crystal  method  remark  electron barrier from the first layer into the second [eV]
ZnO–Ga0.25Al0.75N heterointerface, strained to GaN (0001)  ML-HSE06 + spin-orbit coupling  this method failed a lab check  1.30
Al0.75Ga0.25As0.4375P0.5625–Ga0.125In0.875As heterointerface, strained to AlAs0.25P0.75 (110)  ML-HSE06 + spin-orbit coupling  this method failed a lab check  -0.63
InP/MgSe on InP(001)  ML-HSE06 + spin-orbit coupling  this method failed a lab check  0.79
Mg0.8125Zn0.1875S–GaSb0.25As0.75 heterointerface, strained to In0.75Al0.25P0.9375Sb0.0625 (110)  ML-HSE06 + spin-orbit coupling  this method failed a lab check  -0.52
Zn0.75Mg0.25S0.0625Te0.9375–Ga0.125Al0.875Sb heterointerface, strained to InAs (001)  ML-HSE06 + spin-orbit coupling  this method failed a lab check  -0.02
In0.375Ga0.625As0.75P0.25–Al0.125Ga0.875P0.0625Sb0.9375 heterointerface, strained to InAs (110)  ML-HSE06 + spin-orbit coupling  this method failed a lab check  0.99
Ga0.5Al0.5P–Ga0.3125Al0.6875As heterointerface, strained to In0.125Ga0.875As (001)  ML-HSE06 + spin-orbit coupling  this method failed a lab check  0.40
Ga0.125Al0.875P–GaSb0.4375As0.5625 heterointerface, strained to Si0.09375Ge0.90625 (110)  ML-HSE06 + spin-orbit coupling  this method failed a lab check  0.17
Si0.0625Ge0.9375/Si0.875Ge0.125 on Si0.75Ge0.25(001)  ML-HSE06 + spin-orbit coupling  this method failed a lab check  -0.41
In0.5Ga0.5As0.4375P0.5625/In0.875Ga0.125P on GaAs(001)  ML-HSE06 + spin-orbit coupling  this method failed a lab check  -0.06
GaSb0.5As0.5–Al0.1875Ga0.8125As0.125Sb0.875 heterointerface, strained to InP (001)  ML-HSE06 + spin-orbit coupling  this method failed a lab check  0.41
GaSb0.5P0.5–Cd0.4375Mg0.5625S0.375Se0.625 heterointerface, strained to GaAs0.1875P0.8125 (001)  ML-HSE06 + spin-orbit coupling  this method failed a lab check  -0.28
Ga0.9375In0.0625As–AlP0.125As0.875 heterointerface, strained to GaAs (001)  ML-HSE06 + spin-orbit coupling  this method failed a lab check  0.12
InAs–AlSb0.5625As0.4375 heterointerface, strained to GaAs (110)  ML-HSE06 + spin-orbit coupling  this method failed a lab check  0.54
In0.375Ga0.625As0.8125Sb0.1875/GaSb on GaSb(001)  ML-HSE06 + spin-orbit coupling  this method failed a lab check  0.76
ZnSe/Zn0.625Cd0.375S on Al0.375Ga0.625P(001)  ML-HSE06 + spin-orbit coupling  this method failed a lab check  -0.33
CdTe/Hg0.3125Zn0.5625Cd0.125Te on CdTe(001)  ML-HSE06 + spin-orbit coupling  this method failed a lab check  -0.21
In0.625Al0.375As0.875P0.125/In0.125Ga0.875As0.375Sb0.625 on InP(001)  ML-HSE06 + spin-orbit coupling  this method failed a lab check  0.08
In0.6875Al0.3125As0.75P0.25–In0.0625Al0.9375As0.5625Sb0.4375 heterointerface, strained to GaSb (001)  ML-HSE06 + spin-orbit coupling  this method failed a lab check  0.58
Cd0.875Zn0.125Se–Mg0.6875Cd0.3125Se heterointerface, strained to ZnTe (110)  ML-HSE06 + spin-orbit coupling  this method failed a lab check  0.67
Al0.375Ga0.625P0.8125Sb0.1875–InP heterointerface, strained to GaAs (001)  ML-HSE06 + spin-orbit coupling  this method failed a lab check  -0.27
GaN–Ga0.625In0.375N heterointerface, strained to In0.3125Al0.6875N (10−10)  ML-HSE06 + spin-orbit coupling  this method failed a lab check  -0.79
Al0.875Ga0.125As0.5625P0.4375–Ga0.25Al0.75As heterointerface, strained to GaAs (001)  ML-HSE06 + spin-orbit coupling  this method failed a lab check  0.27
GaN/Mg0.25Cd0.0625Zn0.6875O on AlN(0001)  ML-HSE06 + spin-orbit coupling  this method failed a lab check  -0.28